# A fitted model's guesses for possibly hypothetical materials (not first-principles results)

1. O₉Pb₃SnTi₂ in Pmm2, Sn-on-Ti antisite defect (Sn_Ti), under the most favorable growth conditions for the defect: ML-r²SCAN with HSE06 band edges (remark: further charges may be stable) formation energy with Fermi level at valence band top (charge +2) 0.72 eV
2. FLaO in R3̄m, N incorporated on the O sublattice (N_O), under the most favorable growth conditions for the defect: ML-r²SCAN with HSE06 band edges (remark: further charges may be stable) formation energy with Fermi level at valence band top (charge +2) -2.10 eV
3. YTaO4 in I41/a, N on O's site, in the growth that favours it most: ML-r²SCAN with HSE06 band edges (remark: further charges may be stable) formation energy with Fermi level at valence band top (charge +2) -1.40 eV
4. Cl₃Hg₂Te in P2₁/c, Te-on-Cl antisite defect (Te_Cl), under the most favorable growth conditions for the defect: ML-r²SCAN+rVV10 with HSE06 band edges (remark: further charges may be stable) formation energy with Fermi level at valence band top (charge +2) -0.53 eV
5. Cu₂HgS₂SiTe₂ in C2, Fe incorporated on the Cu sublattice (Fe_Cu), under the most favorable growth conditions for the defect: ML-r²SCAN with HSE06 band edges (remark: further charges may be stable) formation energy with Fermi level at valence band top (charge +2) 0.34 eV
6. BiO₄Sb in C2/c, C incorporated on the Sb sublattice (C_Sb), under the most favorable growth conditions for the defect: ML-r²SCAN with HSE06 band edges (remark: further charges may be stable) formation energy with Fermi level at valence band top (charge +2) 1.89 eV
7. CaSb2O6 in P42/mnm, interstitial O, in the growth that favours it most: ML-r²SCAN with HSE06 band edges (remark: further charges may be stable) formation energy with Fermi level at valence band top (charge +2) 2.35 eV
8. Be₃Se₂Te in Cc, Te-on-Be antisite defect (Te_Be), under the most favorable growth conditions for the defect: ML-r²SCAN with HSE06 band edges (remark: further charges may be stable) formation energy with Fermi level at valence band top (charge +2) 1.92 eV
9. Ga2GeO5 in Cmcm, Ga vacancy, in the growth that favours it most: ML-r²SCAN with HSE06 band edges (remark: further charges may be stable) formation energy with Fermi level at valence band top (charge +2) 2.12 eV
10. MoNa₂O₄ in P1̄, missing Mo atom (V_Mo), under the most favorable growth conditions for the defect: ML-r²SCAN with HSE06 band edges (remark: further charges may be stable) formation energy with Fermi level at valence band top (charge +2) 1.35 eV
11. spinel CdIn₂S₄, In-on-S antisite defect (In_S), under the most favorable growth conditions for the defect: ML-r²SCAN with HSE06 band edges (remark: further charges may be stable) formation energy with Fermi level at valence band top (charge +2) -0.84 eV
12. N₃NbSr₂ in I23, missing Nb atom (V_Nb), under the most favorable growth conditions for the defect: ML-r²SCAN with HSE06 band edges (remark: further charges may be stable) formation energy with Fermi level at valence band top (charge +2) 1.01 eV